Estimates for ideal, clean interfaces

Compound; Theory; Remark; Result
film of orthorhombic In4Se3 (010) on rhombohedral RbLaS2 (10-14); ML-r2SCAN+rVV10; -; ideal work of separation (W_sep) 0.3 J/m²
I4/mcm Ir3Si(001) on Fm-3m ZrN(100); ML-r2SCAN+rVV10; -; ideal work of separation (W_sep) 3.7 J/m²
Pnma PdGe(011) on P-421c Pd4Se(110); ML-r2SCAN+rVV10; -; ideal work of separation (W_sep) 3.2 J/m²
Au (001) on a Si3N4 (0001) (α-silicon nitride type) substrate; ML-r2SCAN+rVV10; this method failed its lab check; separation work 1 J/m²
film of hexagonal Nb2AlC (0001) on tetragonal WO3 (001); ML-r2SCAN+rVV10; this method failed a lab check: work of separation; ideal work of separation (W_sep) 2.9 J/m²
Na (110) on a niobium monoxide-structured NbO (110) substrate; ML-r2SCAN+rVV10; this method has passed no lab check, and failed one on pairs that react; separation work 1.2 J/m²
Fm-3m Ag(111) on Pnma Cr3C2(100); ML-r2SCAN+rVV10; -; ideal work of separation (W_sep) 2.8 J/m²
Im-3m Ta(111) on Pm-3m MgAu(100); ML-r2SCAN+rVV10; -; ideal work of separation (W_sep) 3.5 J/m²
C2/m CuAl(11-2) on Fm-3m Mg2Si(110); ML-r2SCAN+rVV10; this method failed a lab check: work of separation; ideal work of separation (W_sep) 2 J/m²
film of monoclinic Cu2SiS3 (010) on cubic InP (110); ML-r2SCAN+rVV10; -; ideal work of separation (W_sep) 0.6 J/m²
film of orthorhombic CoGe2 (110) on hexagonal SrP (10-10); ML-r2SCAN+rVV10; this method failed a lab check: work of separation; ideal work of separation (W_sep) 1.7 J/m²
Fm-3m Au(100) on P63/mcm Zr5Al3C(10-11); ML-r2SCAN+rVV10; -; ideal work of separation (W_sep) 3.5 J/m²
film of cubic HoTl (100) on tetragonal CuInS2 (110); ML-r2SCAN+rVV10; this method failed a lab check: work of separation; ideal work of separation (W_sep) 2.5 J/m²
film of hexagonal Pr (0001) on hexagonal Dy (10-11); ML-r2SCAN+rVV10; -; ideal work of separation (W_sep) 2.2 J/m²
film of rhombohedral CuInO2 (01-12) on cubic CaTe (100); ML-r2SCAN+rVV10; -; ideal work of separation (W_sep) 0.8 J/m²
film of orthorhombic InGaN2 (010) [wurtzite (10-10)] on tetragonal Ba4Sb2O (001); ML-r2SCAN+rVV10; -; ideal work of separation (W_sep) 1.7 J/m²